Estimates for ideal, clean interfaces

ML-estimated r2SCAN+rVV10 run on tetragonal MoO₂(101) deposited on orthorhombic V₂C(010) finished: ideal work of separation = 4.3 J m-2
ML-estimated r2SCAN+rVV10 run on Pt(001) coating on V-terminated V₂AlC(0001) (211 MAX structure) (remark: this method has passed no lab check, and failed one on pairs that react) finished: ideal work of separation = 6.1 J m-2
ML-estimated r2SCAN+rVV10 run on C2/m TiO(20-1) on Fm-3m NdTe(100) finished: ideal work of separation = 1.4 J m-2
ML-estimated r2SCAN+rVV10 run on trigonal Ge₃N₄(101̄0) deposited on cubic Ag₃PO₄(110) finished: ideal work of separation = 1.8 J m-2
ML-estimated r2SCAN+rVV10 run on hexagonal Hf(101̄1) deposited on cubic MgAl₂O₄(111) (remark: this method failed a lab check: work of separation) finished: ideal work of separation = 2.9 J m-2
ML-estimated r2SCAN+rVV10 run on rhombohedral CuGaO₂(011̄2) deposited on trigonal Te(101̄0) finished: ideal work of separation = 0.5 J m-2
ML-estimated r2SCAN+rVV10 run on tetragonal YB₄(001) deposited on cubic Ni₃Si(110) finished: ideal work of separation = 4.3 J m-2
ML-estimated r2SCAN+rVV10 run on Fe(110) coating on Y-terminated YB₂(0001) (aluminium diboride structure) (remark: this method has passed no lab check, and failed one on pairs that react) finished: ideal work of separation = 3.2 J m-2
ML-estimated r2SCAN+rVV10 run on cubic YP(100) deposited on cubic CdTe(100) (remark: this method failed a lab check: work of separation) finished: ideal work of separation = 0.6 J m-2
ML-estimated r2SCAN+rVV10 run on TiSi₂(111) (Fddd) deposited on hexagonal WN(0001) finished: ideal work of separation = 4.4 J m-2
ML-estimated r2SCAN+rVV10 run on Fm-3m Cu(100) on Pnma IrSi(101) finished: ideal work of separation = 3.3 J m-2
ML-estimated r2SCAN+rVV10 run on Tl(0001) coating on Si-terminated Mo₃Si(110) (A15 structure) (remark: this method has passed no lab check, and failed one on pairs that react) finished: ideal work of separation = 1.3 J m-2
ML-estimated r2SCAN+rVV10 run on P21/m Pt6Si5(001) on Pm-3m FeRh(111) finished: ideal work of separation = 3.8 J m-2
ML-estimated r2SCAN+rVV10 run on cubic TbHg(100) deposited on orthorhombic SrNbO₃(010) finished: ideal work of separation = 2.5 J m-2
ML-estimated r2SCAN+rVV10 run on tetragonal Mo₅Si₃(101) deposited on monoclinic Ta₆S(001) finished: ideal work of separation = 5.4 J m-2
ML-estimated r2SCAN+rVV10 run on tetragonal IrO₂(100) deposited on hexagonal Nb₃Se₄(101̄0) finished: ideal work of separation = 2.1 J m-2
ML-estimated r2SCAN+rVV10 run on I4/mmm Sr4P2O(001) on I-42m Ag2ZnSnS4(001) finished: ideal work of separation = 1.3 J m-2
ML-estimated r2SCAN+rVV10 run on cubic TmIn₃(110) deposited on cubic ZrC(100) finished: ideal work of separation = 1.9 J m-2
ML-estimated r2SCAN+rVV10 run on tetragonal Fe₂B(001) deposited on cubic Ge(100) (remark: this method failed a lab check: work of separation) finished: ideal work of separation = 2.5 J m-2
ML-estimated r2SCAN+rVV10 run on orthorhombic MgTi₂O₅(110) deposited on trigonal CaSb₂O₆(101̄2) finished: ideal work of separation = 1.4 J m-2
ML-estimated r2SCAN+rVV10 run on Ce(111) coating on W-terminated WC(0001) (tungsten carbide structure) (remark: this method has passed no lab check, and failed one on pairs that react) finished: ideal work of separation = 3.6 J m-2
ML-estimated r2SCAN+rVV10 run on P6/mmm YbSi2(11-21) on Fm-3m Ag(110) finished: ideal work of separation = 1.8 J m-2
ML-estimated r2SCAN+rVV10 run on cubic Rh₂P(110) deposited on cubic La₂O₃(110) (remark: this method failed a lab check: work of separation) finished: ideal work of separation = 1.5 J m-2
ML-estimated r2SCAN+rVV10 run on Zr(0001) coating on W₅Si₃(101) (W5Si3 structure) (remark: this method has passed no lab check, and failed one on pairs that react) finished: ideal work of separation = 4.5 J m-2